Predictions of a model fitted to DFT for possibly hypothetical materials

ML-r2SCAN+rVV10 with HSE06 band edges run on MoTe2 (space group P63/mmc), Re on Mo's site (remark: further charges may be stable) finished: transition level above valence band (+1/0) = 0.89 eV
ML-r2SCAN+rVV10 run on HfTiSiO6 (space group P1) finished: formation energy = -3.38 eV per atom
ML-r2SCAN+rVV10 with HSE06 band edges run on monolayer GaSe on TiN(110) (remark: this method failed a lab check) finished: electron barrier = 0.90 eV
ML-r2SCAN+rVV10 run on Cs3SiGe2Au3S9 (space group Imma) finished: estimated band gap = 2.22 eV
ML-r2SCAN+rVV10 run on InTeSeCl (space group P21/c) (remark: without LO-TO splitting) finished: highest zone-center phonon = 250 cm⁻¹
ML-HSE06 run on Ge3N4 (space group Fd-3m), (211) face, from the bulk band edges finished: ionization energy = 7.05 eV
ML-r2SCAN+rVV10 run on monolayer BiOBr on Ti2CCl2 finished: unrelaxed work of separation = 0.23 J/m²
ML-r2SCAN+rVV10 run on Zn3CdS4 (space group R3m), (10-14) face finished: ionization energy = 6.19 eV